compound & symmetry & case & theory & remark & result \\
\hline
amorphous hafnium lanthanum zirconium oxide (Hf$_{0.58}$La$_{0.32}$Zr$_{0.1}$O$_{1.84}$) & - & - & ML-r²SCAN & a learned potential made the glass & static dielectric constant 21.6 \\
LaTe–ZnO(000-1) interface & - & - & ML-r2SCAN with HSE06 band edges & this method failed a lab check & n-type barrier height 0.28 eV \\
triclinic magnesium manganese tantalum oxide (Mg$_2$MnTaO$_6$) & P1 & (100)-oriented surface & ML-r2SCAN+U & - & valence band maximum below the vacuum level 5.62 eV \\
tetragonal ZnGaB$_8$N$_6$(001) surface & I-4m2 & - & ML-RPBE & - & energy of oxygen adsorption with the revised Perdew–Burke–Ernzerhof (RPBE) functional 0.23 eV \\
monoclinic ordered SrSe$_{0.2}$S$_{0.8}$ & C2/m & - & ML-r2SCAN+rVV10 & - & heat of formation -2.47 eV per atom \\
tetragonal WSi$_2$(101)/tetragonal LaOCl(001) Schottky contact & - & - & ML-r2SCAN+rVV10 with HSE06 band edges & this method failed a lab check & n-type barrier height 2.33 eV \\
bilayer TaRhTe4 & - & - & ML-r2SCAN+rVV10 & this method failed a lab check & work of adhesion 0.356 J/m2 \\
rhombohedral NaMg$_2$Sc$_2$AgTe$_3$S$_3$ & R3m & Cl substitutional on S & ML-HSE & further charges may be stable & (0/-1) acceptor level above the valence band 1.37 eV \\
orthorhombic Sr$_4$CoAsO$_8$ & Cmmm & - & ML-r2SCAN+U & - & shear modulus of elasticity 69 GPa \\
monoclinic lanthanum nickel titanium oxide (La$_2$NiTiO$_6$) & P2$_1$/m & - & ML-r2SCAN+U, with HSE06's ε∞ & - & ε(0) 34.5 \\
amorphous Zr0.8Sr0.2O1.8 on InGaAs2 & - & - & ML-r2SCAN with hybrid band edges & a learned potential made the glass; this method failed a lab check & CBO (insulator relative to the semiconductor) 2.57 eV \\
tetragonal intermetallic TiNb$_4$Mo$_5$(201) surface & P4/mmm & - & ML-r²SCAN & - & vacuum work function 3.92 eV \\
amorphous SrTiO3 on InGaAs2 & - & - & ML-r2SCAN with hybrid band edges & a learned potential made the glass; this method failed a lab check & CBO (insulator relative to the semiconductor) 2.56 eV \\
tetragonal intermetallic PrAuFe$_2$ & P4/nmm & - & ML-r2SCAN+rVV10 & - & free-carrier plasma frequency 3.42 eV \\
hexagonal Ir & P6$_3$/mmc & dilute-limit Rh incorporation & ML-r²SCAN & - & dissolution energy from the elemental solute -0.05 eV \\
orthorhombic potassium copper selenide (KCuSe$_2$) & Pmmm & (012)-oriented surface & ML-r2SCAN+rVV10 & - & vacuum work function 4.46 eV \\